Surrogate-model predictions for possibly hypothetical materials

ML-r²SCAN on a learned potential's paths gives migration of the Sc vacancy in scandium monoantimonide (space group Fm-3m, cubic) (ion charge: 3, path: the easiest) a migration barrier E<sub>m</sub> of 2.03 eV. ML-hybrid DFT (HSE06) predicts that the (211) surface of NaSH (space group I4/m) (from the bulk band edges) has an ionisation energy of 5.80 eV. ML-r²SCAN with HSE06's shift gives melt-quenched amorphous Hf<sub>0.79</sub>Si<sub>0.18</sub>Zr<sub>0.03</sub>O<sub>2</sub> (remark: a learned potential made the glass; this method failed a lab check) an estimated optical band gap E<sub>g</sub> from the Tauc plot of 5.60 eV. ML-DFT (r2SCAN) predicts that amorphous Ti58Y42 oxide (remark: a learned potential made the glass) has a total dielectric constant (electronic + ionic) of 24.6.